Estimated by a model fitted to DFT

silicon, Ag_Si-Ag_Si pair by estimated HSE06 (remark: shallow levels aren't counted) => (-1/-2) level measured from the valence band maximum 1.05 eV